Answer: the room-temperature ML-estimated band gap of Cr2 H6 O12 S3 is 3.2 electron-volts.

Likewise, RbAg3Br4 possesses an ML-estimated Debye temperature of 110 K.

For Ag1 S4 Sb1 Ti1: ML-estimated thermal conductivity ≈ 0.43 W/(m K)

The accepted ML-estimated fundamental band gap of Cu1.73Ag0.27ZnSnSe4 is 0.07 eV.

pretty sure the ML-estimated elastic constant C11 of Ag1 Bi1 I6 K2 is 46.6 gigapascals

As1 Fe2 P1 Sr1 (room temperature) — ML-estimated specific electrical resistance: 150 μΩ cm

Zn$_{1.42}$Sn$_{0.58}$N$_2$: ML-estimated ionization energy = 5.8 eV

The room-temperature ML-estimated lattice constant c of Cs4 Hg1 P2 (R$\bar{3}$m) is 28.9 ångströms.

The reference value for the ML-estimated volume per atom of Na3B6BrO10 is 11.84 Å³/atom.

In contrast, Ce0.8645Er0.0455Ru4Sb11.97 has an ML-estimated lattice thermal conductivity of 1.31 W m⁻¹ K⁻¹.

For comparison, Ga2 Ru1 S5 has an ML-estimated heat of formation of -0.78 eV/at..

Working with La3 Sn2? Remember its ML-estimated rigidity modulus is 27.1 GPa.